Estimates, from a fitted model

Table. ML-estimated bulk modulus B [GPa].
Ti4InN3: 208
Li₂RbH₄S₂NO₈: 26.7
Cl0.16F1.84: 7.1
Ce₀.₂₅Ca₀.₇₅B₆.₂: 162
ZnTi: 107
Au₂Ti₂O₇: 108
KNa₂S₃H₃: 14.9
Ag₄Ce₃Ge₄: 83
rhombohedral PtPS₃ (#148): 22.8
orthorhombic PbHfSe₃ (#62): 35.2
Au₀.₄₆Pd₀.₅₄Te₂: 54
cubic Mn₀.₉Ge₀.₁ (#213): 107
NaCdF3: 57
Hf3PtO8: 215
NdDy2GaIr2O10: 170
Cu0.9Ni0.1: 145
Cd₃BaC₆O₇: 62
SbMo₆S₈: 88
Co₂Rb₄O₅: 35.0
BaCN₁.₄Cs₀.₆: 28.1
Mn₀.₀₁Ca₀.₉₉O: 117
ZnSiP₂Se₈: 24.5
Ge₀.₄₂Sn₀.₅₈I₂: 19.1
cubic Cd₀.₉₃Be₀.₀₇Te (#216): 43.1
Nb₃Rh₀.₃₅Pd₀.₆₅: 215
FeS₀.₉₉Se₀.₀₁: 65
BiF₀.₉₅Cl₀.₀₅O: 81
Os₂N₅: 216
CdNi₂NaF₇: 79
Bi₁.₈₅Sm₀.₁₅Ga₄O₉: 101
Pd₂TbGe₂: 121
Sr3Cr2(ZrO4)3: 159